| compound | space group | case | theory | result |
|---|---|---|---|---|
| Ni3Ir10Au5 | Pbam | - | ML-r²SCAN | permittivity at 633 nm (ε2) 29.3 |
| Ti3TlPd3Ru2Pt | P4/mmm | - | ML-r²SCAN | universal anisotropy index 0.85 |
| C4H3Br3N2 | P-1 | - | ML-r²SCAN+rVV10 | density 2.85 g/cm³ |
| Mn4C3 | Cmmm | - | ML-r²SCAN | largest atomic moment 2.71 μB |
| La5Ru3 | P6_3/mcm | - | ML-r²SCAN | size of the spin polarisation at Fermi level 4.0 % |
| ScTiPt2 | Cm | - | ML-r²SCAN | interband ε2 (0.5 eV) 57 |
| Ca2HfBeFe6Ge3 | P-4m2 | - | ML-r²SCAN | absorption of a small sphere in water (700 to 1350 nm) 5.56 μm²/μm³ |
| Ag2BaGeS4 | I-42m | - | ML-r²SCAN | size of hydrostatic d 0.04 pC/N |
| DyAlBr6 | P312 | - | ML-r²SCAN+rVV10 shifted to the HSE06 gap | refractive index at long wavelengths 1.85 |
| Sr5Pt2 | C2/c | - | ML-r²SCAN | reflectance (633 nm) 58.8 % |
| KNaTiF6 | I-42m | temperature: 300 K | ML-r²SCAN | isochoric heat capacity 2.27 MJ/(m³ K) |
| Sr2Mg7Te3MoO21 | I4/m | temperature: 300 K | ML-r²SCAN | lattice thermal conductivity in 100 nm grains 2.25 W/(m K) |